Estimates from a network trained on simulations for materials that may not exist.

We ran ML-r2SCAN on FeAg3Ga4 in R-3m and found that its free-carrier plasma energy without interband screening is 4.8 eV. We ran ML-r2SCAN on orthorhombic ordered Al₀.₈Ga₀.₂Rh in #47 and found that its free-carrier plasma energy without interband screening is 4.4 eV. We ran ML-r2SCAN on rhombohedral Ba₂GaPPt₆ in #166 and found that its free-carrier plasma energy without interband screening is 2.3 eV. We ran ML-r2SCAN on tetragonal Al₂Cu₂RhTi₂Zn in #115 and found that its free-carrier plasma energy without interband screening is 3.2 eV. When MgZnSn2 in R-3m is calculated with ML-r2SCAN, the free-carrier plasma energy without interband screening is 8.3 eV. We ran ML-r2SCAN on TbFe2Sb in P63/mmc and found that its free-carrier plasma energy without interband screening is 2.6 eV. We ran ML-r2SCAN on orthorhombic AuCa₃In in #63 and found that its free-carrier plasma energy without interband screening is 4.0 eV. We ran ML-r2SCAN on Rh2AuCu8 in C2/m and found that its free-carrier plasma energy without interband screening is 4.5 eV. When hexagonal As₃CLu₅ in #193 is calculated with ML-r2SCAN, the free-carrier plasma energy without interband screening is 2.3 eV. When orthorhombic Ge₄PdY in #63 is calculated with ML-r2SCAN, the free-carrier plasma energy without interband screening is 4.6 eV. We ran ML-r2SCAN on tetragonal GeNb₃PtSn₂Zn₂ in #129 and found that its free-carrier plasma energy without interband screening is 2.8 eV. We ran ML-r2SCAN on monoclinic Ag₄Al₂Bi₅ in #10 and found that its free-carrier plasma energy without interband screening is 4.9 eV. When triclinic Al₄GaGe₇PdPt₇ in #1 is calculated with ML-r2SCAN, the free-carrier plasma energy without interband screening is 3.9 eV. We ran ML-r2SCAN on rhombohedral In₂Pt₃ in #166 and found that its free-carrier plasma energy without interband screening is 5.3 eV. We ran ML-r2SCAN on Co4GeB in P-3m1 and found that its free-carrier plasma energy without interband screening is 3.2 eV. When orthorhombic InTa₄Ti₄Zn₃ in #72 is calculated with ML-r2SCAN, the free-carrier plasma energy without interband screening is 2.6 eV. We ran ML-r2SCAN on Ti2Pd3 in Cmcm and found that its free-carrier plasma energy without interband screening is 3.1 eV. We ran ML-r2SCAN on trigonal C₂NbPt₂Zr₃ in #156 and found that its free-carrier plasma energy without interband screening is 3.6 eV. We ran ML-r2SCAN on rhombohedral Mg₂PtSnSr in #166 and found that its free-carrier plasma energy without interband screening is 4.0 eV. We ran ML-r2SCAN on monoclinic CuMgSe₄Sn₂ in #10 and found that its free-carrier plasma energy without interband screening is 2.9 eV. When tetragonal Ag₉AlCo₆Sn₂Y₁₂ in #123 is calculated with ML-r2SCAN, the free-carrier plasma energy without interband screening is 2.6 eV. We ran ML-r2SCAN on monoclinic Ge₂Sc₆Se₃Tm in #12 and found that its free-carrier plasma energy without interband screening is 3.2 eV. We ran ML-r2SCAN on rhombohedral Co₂Os₄Re₃ in #155 and found that its free-carrier plasma energy without interband screening is 3.8 eV. We ran ML-r2SCAN on Co4PdN in C2/c and found that its free-carrier plasma energy without interband screening is 2.8 eV. We ran ML-r2SCAN on Y2Fe3V in R-3m and found that its free-carrier plasma energy without interband screening is 3.1 eV. When tetragonal CaCoLa₂Y in #123 is calculated with ML-r2SCAN, the free-carrier plasma energy without interband screening is 3.0 eV. We ran ML-r2SCAN on monoclinic CaGa₂Rh in #12 and found that its free-carrier plasma energy without interband screening is 4.0 eV. When orthorhombic Cu₆Pt₆Sc in #71 is calculated with ML-r2SCAN, the free-carrier plasma energy without interband screening is 4.5 eV. We ran ML-r2SCAN on monoclinic La₂Pt₁₅RhSn₃Ta₃ in #8 and found that its free-carrier plasma energy without interband screening is 2.5 eV. When Hf3GeZn4 in I4/mmm is calculated with ML-r2SCAN, the free-carrier plasma energy without interband screening is 4.0 eV. When trigonal ordered In₀.₅Ga₀.₅Sb₀.₅As₀.₅ in #156 is calculated with ML-r2SCAN+rVV10, the free-carrier plasma energy without interband screening is 1.6 eV. When rhombohedral B₄Ca₇Ge₄Mo₂₄Pu in #166 is calculated with ML-r2SCAN, the free-carrier plasma energy without interband screening is 2.5 eV.